Estimates, from a fitted model

# ML-estimated band gap [eV]
Zn0.32Cd0.68S = 2.7
CsFe0.75Sn0.25I3 = 1.9
HgO4Yb2 = 3.9
Ta0.02Pt0.98S = 1.1
CsLa6I12W = 0.67
CoTa1.58Nb0.42O6 = 2.9
Zn2.4Cd0.6As2 = 0.70
monoclinic IrNiO6Yb2 (P2_1/c) = 0.9
CaHgMgN2 = 1.7
La0.3Sc1.7Te3 = 0.46
Cr2I2O11S = 2.7
Al2Se5Sr2 = 3.3
Zn0.8Cu0.2H22C2Se2N2O14 = 3.6
BaTiW2N6 = 1.5
As6Ba3Be6H2O25 = 5.4
SrZr0.9Hf0.1Se3 = 1.2
GaSe4V = 1.1
Se3Si = 1.8
tetragonal AgIn2O4Rb (I-42d) = 2.2
Be0.95Ba0.05Cd4Se5 = 2.1
AlInS4Zn = 3.5
Cr2KO8Sb = 1.9
EuO5PTa2 = 1.0
Al3GdLa4O12 = 6.2